Machine-learning estimates, not calculations

{"formula": "α-Al2O3", "case": "Al_i-H_i complex", "xc": "ML-estimated HSE06", "fixed-charge binding energy for Al_i(+1) + H_i(-1) → Al_i–H_i(0) [eV]": 1.63}
{"formula": "HfO2", "sg": "Pca21", "case": "Al_Hf-Cd_Hf complex", "xc": "ML-predicted HSE06", "charge-conserving binding energy for Al_Hf(-1) + Cd_Hf(0) → Al_Hf–Cd_Hf(-1) [eV]": 1.13}
{"formula": "diamond-cubic Ge", "sg": "Fd-3m", "case": "complex of substitutional Te on the Ge sublattice and a Fe interstitial", "xc": "ML-estimated HSE06", "binding energy with the Fermi level at the conduction band's bottom [eV]": 0.17}
{"formula": "β-Ga2O3", "sg": "C2/m", "case": "Nb-on-Ga substitution next to B occupying one Ga site", "xc": "estimated HSE06", "fixed-charge binding energy for B_Ga(0) + Nb_Ga(+2) → B_Ga–Nb_Ga(+2) [eV]": 0.34}
{"formula": "diamond cubic Si", "sg": "Fd-3m", "case": "complex of interstitial copper and interstitial iron", "xc": "ML-HSE06", "binding energy of the complex formed via Cu_i(0) + Fe_i(0) → Cu_i–Fe_i(0) [eV]": 0.42}
{"formula": "zinc-blende SiGe", "sg": "F-43m", "case": "phosphorus on the silicon site next to sulfur in place of one silicon atom, an ordered alloy", "xc": "ML-predicted HSE06", "neutral binding energy [eV]": 0.35}
{"formula": "wurtzite GaN", "sg": "P63mc", "case": "Ge on Ga's site next to Si on N's site", "xc": "ML-predicted HSE06", "binding energy (positive if they attract) (between neutral defects) [eV]": 2.78}
{"formula": "rutile SnO2", "case": "Ni atom occupying a Sn site beside substitutional Nb on the Sn sublattice", "xc": "ML-HSE06", "binding energy (Fermi level at mid-gap) [eV]": 0.82}
{"formula": "cubic diamond (C)", "case": "Sn replacing a C atom paired with a Ni_i interstitial", "xc": "ML-HSE06", "binding energy for E_F pinned at mid-gap [eV]": 0.55}
{"formula": "beta-Si3N4", "sg": "P63/m", "case": "Si_N-Sr_Si pair", "xc": "estimated HSE06", "fixed-charge binding energy (q = -3) [eV]": -0.63}
{"formula": "4H-SiC", "sg": "P63mc, No. 186", "case": "pair made of a calcium dopant on a silicon site and an interstitial vanadium atom", "xc": "ML-HSE", "pair binding energy (energy released on pairing) for EF = Ev + Eg/2 [eV]": 2.73}
{"formula": "hexagonal La2O3", "sg": "P-3m1", "case": "nearest-neighbour configuration of one Mo atom in place of a host La atom and S on the O sublattice", "xc": "ML-estimated HSE06", "pair binding energy (Mo_La(+3) + S_O(+5) → Mo_La–S_O(+8)) [eV]": -0.86}
{"formula": "cuprite Cu2O", "case": "first-neighbour pair formed by Si at a site normally held by Cu and a single Re atom replacing Cu", "xc": "ML-HSE06", "binding energy (positive if they attract) (between neutral defects) [eV]": 0.61}
{"formula": "zinc-blende BN", "case": "Hf replacing a B atom next to Mg at a B site", "xc": "ML-estimated HSE06", "reaction energy gain for Hf_B(+1) + Mg_B(0) → Hf_B–Mg_B(+1) [eV]": 0.72}
{"formula": "sphalerite ZnTe", "case": "nearest-neighbour configuration of the In-on-Zn substitution and the Ta_Zn substitutional defect", "xc": "surrogate HSE06", "binding energy (positive if they attract) (In_Zn(+1) + Ta_Zn(0) → In_Zn–Ta_Zn(+1)) [eV]": 0.12}
{"formula": "zinc-blende AlAs", "sg": "F-43m", "case": "complex of Sr in place of one Al atom and substitutional Te on the As sublattice", "xc": "ML-estimated HSE06", "neutral-state association energy [eV]": 2.17}